# A fitted model's guesses for possibly hypothetical materials

Hf2NbBi (P4/mmm, No. 123) by ML-DFT (r2SCAN) → ΔHf -0.10 eV/atom
AgBi6O4(PO4)4 (P-1) by ML-DFT (r2SCAN) → CBM effective mass 10.3 m_0
Zr3SnMo (Pm-3m, No. 221) by ML-DFT (r2SCAN) → unscreened plasma frequency 3.98 eV
C12H20AuN3Se (P-1, No. 2) by ML-hybrid DFT (HSE06) → estimated electronic band gap 3.89 eV
ZnO/In0.25Ga0.75N on Al0.0625Ga0.9375N(0001) by ML-HSE06 with spin–orbit coupling (remark: this method failed a lab check) → valence band offset ΔEv (positive if lower in In0.25Ga0.75N) -0.15 eV
In0.0625Ga0.9375As0.75P0.25/In0.1875Al0.0625Ga0.75As on GaAs(001) by ML-HSE06 with spin–orbit coupling (remark: this method failed a lab check) → conduction band offset ΔEc (positive if lower in In0.0625Ga0.9375As0.75P0.25) -0.19 eV
orthorhombic LaRhO3(001)/pyrochlore-type La2Zr2O7(110) interface by ML-r2SCAN+rVV10 (remark: this method failed a lab check) → work of separation 1.17 J m-2
Sr4Ga2Te2S5 (P4/mbm, No. 127), temperature: 300 K by ML-r2SCAN+rVV10 → isotopically pure κph 1.85 W/(m·K)
amorphous Si50Hf45Ta5 oxide by ML-r2SCAN with HSE06's shift (remark: a learned potential made the glass; this method failed a lab check) → estimated E_Tauc 5.67 eV
CuMg2Se6 (P21/c, No. 14) by ML-hybrid DFT (HSE06) → estimated electronic band gap 0.17 eV
ordered Hf0.5Zr0.5V2 (F-43m, No. 216), Zr–V exchange defect, charge: 0 by ML-DFT (r2SCAN) → ΔE for site exchange of a nearby atom pair 0.75 eV
Co46Fe35Ta19 glass by ML-DFT (r2SCAN) (remark: a learned potential made the glass) → per-atom formation energy 0.07 eV/atom